{"formula": "CaAgP", "sg": "P2_1/m", "xc": "ML-r2SCAN", "elastic constant (C12) [GPa]": 42}